Machine-learning estimates for possibly hypothetical materials.

GaP0.6875Sb0.3125/Ge heterojunction on a (001) GaAs substrate | ML-HSE06 with spin–orbit coupling (remark: this method failed a lab check) | VBM of the first layer relative to the second layer -0.39 eV
Sc2LiRbO4 (Pbam) | ML-HSE06 | electronic dielectric constant 3.55
Sn-terminated Zr2SnC (0001)–AgMg (110) interface | ML-r2SCAN+rVV10 (remark: this method failed a lab check) | work of separation W_sep 1.94 J/m^2
W (Im-3m), dilute Si solute | ML-r2SCAN | ΔH_sol (elemental solute reference) 0.53 eV
crystalline Ti3ZrN4/amorphous ZrO2, with 2 interfacial O atoms per nm² | ML-r2SCAN (remark: a learned potential made the glass) | rigid work of separation 3.68 J/m^2
AuAl2 (111) contact to monolayer PbI2 | ML-r2SCAN+rVV10 with HSE06 band edges (remark: this method failed a lab check) | n-type Schottky barrier -0.15 eV
amorphous Si55Ge30Al11Ca4 oxide | ML-r2SCAN+rVV10 (remark: a learned potential made the glass) | volumetric mass density 2.78 g/cm^3
Ga2InLa2(201) surface (P4/mbm) | ML-r2SCAN | E_vac − EF 3.40 eV
Al3O3N (R-3m), N-on-O antisite defect | ML-r2SCAN with HSE06 band edges (remark: further charges may be stable) | (0/+1) CTL above the VBM 1.02 eV
AlCa2O3Br (Cc) | ML-r2SCAN (remark: without LO-TO splitting) | highest Γ-point phonon frequency 807 1/cm
Au4Sr3Si2 (C2/m) | ML-r2SCAN | elastic shear modulus 25.9 GPa
KNbO3/SrHfO3 heterojunction on a (001) K0.5Ag0.5TaO3 substrate | an ML model of a dielectric-dependent hybrid with spin–orbit coupling (remark: this method failed a lab check) | VBM of the first layer relative to the second layer 0.38 eV
HfLuYCaSe3S3 (P-1) | ML-HSEsol | formation energy -2.07 eV atom⁻¹
amorphous Si0.62La0.2Al0.18O1.81 | ML-HSE06 (remark: a learned potential made the glass) | predicted Eg (with band tails) 5.72 eV
InBi on 3C-SiC (100) | ML-r2SCAN | γ_int 1.73 J/m^2
Sr2SnBiP (P21/m) | ML-r2SCAN | static relative permittivity 18.3
ZnK2Se2(010) surface (Ibam), from the bulk band edges | ML-HSE06 | ionization energy 4.42 eV
Mo (Im-3m), dilute Ir solute | ML-r2SCAN | ΔH_sol (elemental solute reference) 0.34 eV
RhLa2 (Immm) | ML-r2SCAN | formation energy -0.57 eV atom⁻¹
Al0.625Ga0.375As0.8125Sb0.1875/InP heterojunction on a (001) GaAs0.75Sb0.25 substrate | ML-HSE06 with spin–orbit coupling (remark: this method failed a lab check) | VBM of the first layer relative to the second layer 0.30 eV
Ni2ScSb (Fm-3m), (110) surface | ML-RPBE | RPBE adsorption energy of N -0.98 eV
AuAl2 (111) contact to monolayer SnSe2 | ML-r2SCAN+rVV10 with HSE06 band edges (remark: this method failed a lab check) | n-type Schottky barrier 0.07 eV
amorphous NaSiOxNy (Na:Si = 51:49, O:N = 84:16) | ML-r2SCAN (remark: a learned potential made the glass) | εs 6.65
Fe2Be2OSe2F2 (I4/mmm) | ML-HSE06 | electronic dielectric constant 4.65
Fe3MgSc4 (Pmmm) | ML-r2SCAN | ρ(300 K) 37.3 uOhm cm
AlAs0.75Sb0.25/Hg0.125Zn0.875S0.125Se0.875 heterojunction on a (001) Zn0.875Cd0.125Se substrate | ML-HSE06 with spin–orbit coupling (remark: this method failed a lab check) | CBM of the second layer relative to the first layer -0.39 eV
NiReTaB2 (Imm2) | ML-r2SCAN | formation energy -0.55 eV atom⁻¹
V8BaO16 (P-1) | ML-r2SCAN | plasma energy 0.43 eV
Ir2AgCaF13 (P1) | ML-r2SCAN (remark: without LO-TO splitting) | highest Γ-point phonon frequency 675 1/cm
NiZnBe5Ta3 (P-43m) | ML-r2SCAN | elastic shear modulus 121 GPa
hexagonal TaB2 (10-11)/monoclinic As2Te3 (100) Schottky contact, fit 2 | ML-r2SCAN+rVV10 with HSE06 band edges (remark: this method failed a lab check) | n-type Schottky barrier 0.15 eV
SnZr3Y4O14 (I-4m2) | ML-r2SCAN | effective mass of electrons 0.68 m0